# Output of a DFT surrogate for possibly hypothetical materials

When Mg(0001) on ZnO(10−10) (wurtzite structure) is calculated with ML-r²SCAN+rVV10 with HSE06 band edges, the Schottky barrier Φn is -0.36 eV.
We ran ML-HSE on Sr2YFe12B3 in Cm and found that its predicted bandgap is 0.00 eV.
We ran ML-r²SCAN+rVV10 with HSE06 band edges on hexagonal GaN(11-20) deposited on cubic ZnS(100), fit 2 and found that its hole barrier from GaN into ZnS is 0.37 eV.
When silicon vacancy diffusion in NaSiC2 in F-43m (path: the easiest) is calculated with ML-r²SCAN on a learned potential's paths, the migration energy barrier is 1.22 eV.
We ran ML-r²SCAN on the (100) surface of YTa3N6 in Pnma and found that its E_surf is 1.44 J m-2.
We ran ML-r²SCAN+rVV10 on Al(001) on Ti2N(101) (anti-rutile type) (remark: this method failed a lab check) and found that its interfacial work of separation is 2.79 J m-2.
When Fm-3m NaBr(100) on P21/c Ca3WO6(10-1) is calculated with ML-r²SCAN+rVV10 with HSE06 band edges, the hole barrier from NaBr into Ca3WO6 is -0.10 eV.
We ran ML-r²SCAN on a (110) slab of GdGaSn2 in Cmcm and found that its E_vac − EF is 3.89 eV.
We ran ML-r²SCAN on YTh2AsC2 in Cmcm and found that its αV/3 at room temperature is 8.2 ×10⁻⁶ K⁻¹.
We ran ML-r²SCAN on Cu3YBi2 in P-3m1 and found that its G-modulus is 24.6 GPa.
We ran ML-r²SCAN on K3MnCo3S8 in R-3m and found that its hole effective mass is 3.08 m_0.
We ran ML-r²SCAN+rVV10 with HSE06 band edges on FeSe2(010) deposited on BaZrO3(100) and found that its hole barrier from FeSe2 into BaZrO3 is 0.86 eV.
We ran ML-r²SCAN on ZnNi5Co6 in C2/m and found that its plasma energy ħω_p is 5.91 eV.
We ran ML-r²SCAN with HSE06's shift on a-Zr0.82La0.18Ox (remark: a learned potential made the glass; this method failed a lab check) and found that its predicted optical band gap (Tauc) is 5.15 eV.
We ran ML-r²SCAN with hybrid band edges on amorphous La0.8Ta0.2O1.29P0.14 on a Si substrate (remark: a learned potential made the glass; this method failed a lab check) and found that its conduction-band offset ΔEc (La0.8Ta0.2O1.29P0.14 relative to Si) is 1.73 eV.
When amorphous TixSi1−xO2 (x = 0.9) on a Ge substrate is calculated with ML-r²SCAN with hybrid band edges (remark: a learned potential made the glass; this method failed a lab check), the conduction-band offset ΔEc (Ti0.9Si0.1O2 relative to Ge) is 1.24 eV.
We ran ML-r²SCAN on V6NiMg in P4/mmm and found that its G-modulus is 57 GPa.
When Al(111) on TaN-terminated Ta2N(11−21) (ε-Fe2N type) is calculated with ML-r²SCAN+rVV10 (remark: this method failed a lab check), the interfacial work of separation is 3.09 J m-2.
We ran ML-r²SCAN on OsAl2 in I4/mmm and found that its predicted bandgap is 0.53 eV.
When Ca3CoTa2O9 in P21/c is calculated with ML-r²SCAN+U and HSE06, the static εr is 23.9.
We ran ML-r²SCAN on a (31-1) slab of K2NpZr2S6 in C2/m and found that its Ead of Cl using r²SCAN is -1.69 eV.
We ran ML-r²SCAN on the (0001) surface of Li3Mn3O8 in R-3m and found that its E_surf is 0.63 J m-2.
When AgGa5S8 in P-4 is calculated with ML-HSE, the ε∞ is 5.46.
When a (001) slab of Sr2ZnAsP in P-1 is calculated with ML-r²SCAN+rVV10, the E_surf is 0.69 J m-2.
We ran ML-r²SCAN+rVV10 on K4Na14Ba9O18 in P4mm and found that its hole effective mass is 2.43 m_0.
When I4/mmm Na2HgO2(001) on F-43m ZnSe(110) is calculated with ML-r²SCAN+rVV10 with HSE06 band edges, the hole barrier from Na2HgO2 into ZnSe is 1.10 eV.
We ran ML-r²SCAN on the Pd5B2–Ga2AsSb(001) interface and found that its interface energy is 0.28 J m-2.
We ran ML-r²SCAN+rVV10 on a-Te0.34As0.27S0.21Mg0.18 (remark: a learned potential made the glass) and found that its ρ is 4.48 g/cc.
When Mg2Ge8Te21Au14Se3 in Pmma is calculated with ML-r²SCAN, the αV/3 at room temperature is 10.6 ×10⁻⁶ K⁻¹.
When ZnO(11-20) with a BiI3(0001) overlayer is calculated with ML-r²SCAN+rVV10 (remark: this method failed a lab check), the interfacial work of separation is 0.36 J m-2.
We ran ML-r²SCAN on Mg6Pt5Cu in P2/m and found that its bulk elastic modulus is 125 GPa.
We ran ML-r²SCAN on SrLa3Zn4Ga3Pd in P4/mmm and found that its plasma energy ħω_p is 3.34 eV.